Rough figures, taken from calculations and perturbed at random.

The approximate r2SCAN prediction for the binding energy (positive if they attract) (v_Hf(-2) + H_i(+1) → v_Hf–H_i(-1)) of a vacancy–H defect pair (Va_{Hf}–H_{i}) in HfSiO4 (I41/amd) is 2.6 eV.
For an oxygen–zirconium divacancy (VO–VZr) in monoclinic ZrO2 (remark: the host may rearrange around v_O–v_Zr(+1); the host may rearrange around v_Zr(-1); v_Zr can rearrange into a lower defect), the binding energy (positive if they attract) (v_O(+2) + v_Zr(-1) → v_O–v_Zr(+1)) expected from approximate HSE06 is about 1.9 eV.
For a Si–Sn defect pair (SiGa–SnGa) in InGaZnO4 (P2/m, an ordered alloy), the binding energy (positive if they attract) (Fermi level at the conduction band's bottom) expected from approximate HSE06 is -0.33 eV.
[approximate r2SCAN] The binding energy (positive if they attract) (Ti_Zr(0) + O_i(+1) → Ti_Zr–O_i(+1)) for Ti on Zr's site next to interstitial O in monoclinic ZrO2 (P21/c) is about 0.43 eV.
Question: For Ge on Al's site next to Ge on Al's site in alpha-Al2O3 (R-3c), what is the binding energy (positive if they attract) (Ge_Al(-1) + Ge_Al(-1) → Ge_Al–Ge_Al(-2)) in approximate r2SCAN? Answer: -0.40 eV.
What does approximate r2SCAN give for the binding energy (positive if they attract) (Li_Mg(-1) + N_O(-1) → Li_Mg–N_O(-2)) of a Li–N defect pair (LiMg–NO) in periclase (MgO)? -0.42 eV.
Approximate HSE06 | a La–Sc defect pair (LaZr–ScHf) in HfZrO4 (Pc, an ordered alloy) (remark: the host may rearrange around La_Zr–Sc_Hf(+1); the host may rearrange around La_Zr(+1)) | binding energy (positive if they attract) (La_Zr(+1) + Sc_Hf(0) → La_Zr–Sc_Hf(+1)) | about 0.99 eV
Density functional theory with approximate HSE06 puts the binding energy (positive if they attract) (Zr_Hf(0) + Li_i(-1) → Zr_Hf–Li_i(-1)) for a Zr–Li defect pair (Zr_{Hf}–Li_{i}) in m-HfO2 (remark: some electrons of Zr_Hf–Li_i(-1) may be the host's own; some electrons of Li_i(-1) may be the host's own) at 0.3 eV.
The short answer is that the approximate HSE06 binding energy (positive if they attract) (Mo_In(+1) + Zr_In(+1) → Mo_In–Zr_In(+2)) for a Mo–Zr defect pair (MoIn–ZrIn) in bixbyite In2O3 (Ia-3) is about -0.1 eV.
Evaluating the binding energy (positive if they attract) (C_O(+2) + C_O(+2) → C_O–C_O(+4)) for a C–C defect pair (CO–CO) in polar orthorhombic HfO2 (Pca21) (remark: C_O–C_O(+4) may not be converged; a level of C_O–C_O may be missing) with approximate PBE0 gives about 4.65 eV.
According to approximate HSE06, the binding energy (positive if they attract) (Li_Zn(0) + v_Zn(+1) → Li_Zn–v_Zn(+1)) for Li on Zn's site next to a vacancy of Zn in wurtzite ZnO (P63mc) (remark: Li_Zn–v_Zn(+1) can rearrange into a lower defect; a level of Li_Zn(0) may be missing; Li_Zn probably holds its hole too weakly here) equals about 0.91 eV.
For La on Hf's site next to N on O's site in monoclinic HfO2 (P21/c) (remark: La_Hf–N_O(+2) has rearranged away from the named sites; the host may rearrange around La_Hf–N_O(+2); the host may rearrange around N_O(+3)), approximate HSE06 gives the binding energy (positive if they attract) (La_Hf(-1) + N_O(+3) → La_Hf–N_O(+2)) as 1.46 eV.
The binding energy (positive if they attract) (Sc_Si(-1) + C_i(+2) → Sc_Si–C_i(+1)) for a Sc–C defect pair (Sc_{Si}–C_{i}) in 4H-SiC, according to approximate r2SCAN, is 1.82 eV.
Based on approximate HSE06, the binding energy (positive if they attract) (Fermi level at mid-gap) for a beryllium divacancy (VBe–VBe) in wurtzite BeO (P63mc) (remark: v_Be–v_Be(-4) may not be converged; v_Be–v_Be can rearrange into a lower defect) is estimated at -2.02 eV.
We consider an Al–Ti defect pair (AlMg–TiMg) in MgO (Fm-3m), for which the approximate r2SCAN binding energy (positive if they attract) (Al_Mg(+1) + Ti_Mg(0) → Al_Mg–Ti_Mg(+1)) is about 0.1 eV.
The approximate r2SCAN data give the binding energy (positive if they attract) (Cu_Zn(0) + N_O(0) → Cu_Zn–N_O(0)) for Cu on Zn's site next to N on O's site in wurtzite ZnO (P63mc) as 0.56 eV.
Within approximate r2SCAN, the binding energy (positive if they attract) (Ga_Al(0) + Ti_Al(-1) → Ga_Al–Ti_Al(-1)) for a Ga–Ti defect pair (GaAl–TiAl) in α-Al2O3 comes to about -0.1 eV.
The approximate HSE06 result for the binding energy (positive if they attract) (Fermi level at mid-gap) of Ba on Hf's site next to Ca on Hf's site in monoclinic HfO2 (P21/c) is -0.19 eV.
